Neural-network predictions:

When amorphous Si12As63Ga25 is calculated with ML-r2SCAN+D3 (remark: a learned potential made the glass), the form. energy is -0.34 eV per atom. When amorphous Si68Al22La10 oxide is calculated with ML-r2SCAN meta-GGA (remark: a learned potential made the glass), the form. energy is -3.04 eV per atom. We ran ML-r2SCAN+D3 on amorphous Ge13Se87 (remark: a learned potential made the glass) and found that its form. energy is -0.02 eV per atom. We ran ML-r2SCAN meta-GGA on amorphous Sb81La19 oxide (remark: a learned potential made the glass) and found that its form. energy is -2.07 eV per atom. When amorphous As13Te87 is calculated with ML-r2SCAN+D3 (remark: a learned potential made the glass), the form. energy is 0.12 eV per atom. We ran ML-r2SCAN meta-GGA on amorphous Si0.5Y0.29Sr0.21O0.91N0.49 (remark: a learned potential made the glass) and found that its form. energy is -2.60 eV per atom. We ran ML-r2SCAN meta-GGA on amorphous Se64Sc36 oxynitride with 14% N (remark: a learned potential made the glass) and found that its form. energy is -2.03 eV per atom. When amorphous Si16As22Se27S35 is calculated with ML-r2SCAN+D3 (remark: a learned potential made the glass), the form. energy is -0.28 eV per atom. When amorphous Si16As34Te20Se30 is calculated with ML-r2SCAN+D3 (remark: a learned potential made the glass), the form. energy is -0.07 eV per atom. When amorphous 81Ta2O5·19Y2O3 is calculated with ML-r2SCAN meta-GGA (remark: a learned potential made the glass), the form. energy is -2.98 eV per atom. When amorphous Ge23Si10Se46Te21 is calculated with ML-r2SCAN+D3 (remark: a learned potential made the glass), the form. energy is -0.16 eV per atom. We ran ML-r2SCAN meta-GGA on amorphous Si0.61Ta0.39O1.793N0.268 (remark: a learned potential made the glass) and found that its form. energy is -2.63 eV per atom. When amorphous Si0.71Ta0.24Al0.05O1.252N0.562 is calculated with ML-r2SCAN meta-GGA (remark: a learned potential made the glass), the form. energy is -2.24 eV per atom. When amorphous Ga15As23Te19S43 is calculated with ML-r2SCAN+D3 (remark: a learned potential made the glass), the form. energy is -0.23 eV per atom. When amorphous Al0.61Si0.39O1.212N0.322 is calculated with ML-r2SCAN meta-GGA (remark: a learned potential made the glass), the form. energy is -2.59 eV per atom. When amorphous Ga8Sb30Te62 is calculated with ML-r2SCAN+D3 (remark: a learned potential made the glass), the form. energy is -0.05 eV per atom. When amorphous 51.6SiO2·17.6Y2O3·22.6MgO·8.2La2O3 is calculated with ML-r2SCAN meta-GGA (remark: a learned potential made the glass), the form. energy is -3.32 eV per atom. When amorphous 52.8SiO2·12.9Ta2O5·24.5TiO2·9.8Y2O3 is calculated with ML-r2SCAN meta-GGA (remark: a learned potential made the glass), the form. energy is -3.08 eV per atom. When amorphous Ge6Si14Se70S10 is calculated with ML-r2SCAN+D3 (remark: a learned potential made the glass), the form. energy is -0.19 eV per atom. We ran ML-r2SCAN+D3 on amorphous Si22Te20Se58 (remark: a learned potential made the glass) and found that its form. energy is -0.22 eV per atom. When amorphous Si36Sb22Te42 is calculated with ML-r2SCAN+D3 (remark: a learned potential made the glass), the form. energy is 0.06 eV per atom. When amorphous 56SiO2·44MgO is calculated with ML-r2SCAN meta-GGA (remark: a learned potential made the glass), the form. energy is -2.92 eV per atom. We ran ML-r2SCAN meta-GGA on amorphous Si0.67Ti0.33O1.43N0.38 (remark: a learned potential made the glass) and found that its form. energy is -2.49 eV per atom. When amorphous 83.7MgO·11Al2O3·5.2Ta2O5 is calculated with ML-r2SCAN meta-GGA (remark: a learned potential made the glass), the form. energy is -2.89 eV per atom. We ran ML-r2SCAN+D3 on amorphous Ta30Ge30As2Te27S11 (remark: a learned potential made the glass) and found that its form. energy is -0.62 eV per atom. We ran ML-r2SCAN+D3 on amorphous Ge20Si15Te48Se17 (remark: a learned potential made the glass) and found that its form. energy is -0.04 eV per atom. We ran ML-r2SCAN meta-GGA on amorphous La61Si39 oxide (remark: a learned potential made the glass) and found that its form. energy is -3.45 eV per atom. We ran ML-r2SCAN+D3 on amorphous As44Si13S22Se21 (remark: a learned potential made the glass) and found that its form. energy is -0.17 eV per atom. When amorphous Sb16As17S50Te17 is calculated with ML-r2SCAN+D3 (remark: a learned potential made the glass), the form. energy is -0.06 eV per atom. We ran ML-r2SCAN meta-GGA on amorphous Al0.37Ge0.36Sc0.19Mg0.08O1.34N0.2 (remark: a learned potential made the glass) and found that its form. energy is -2.57 eV per atom. We ran ML-r2SCAN+D3 on amorphous In20Si54Sb26 (remark: a learned potential made the glass) and found that its form. energy is -0.21 eV per atom. We ran ML-r2SCAN meta-GGA on amorphous Si0.59La0.36Y0.05O1.154N0.427 (remark: a learned potential made the glass) and found that its form. energy is -2.74 eV per atom.